Estimates from a network trained on simulations for known or invented materials (not first-principles results)

[ML-DFT (PBEsol)] trigonal Mg3Pt6HgSc2 (P-31m): predicted band gap = 0.0 eV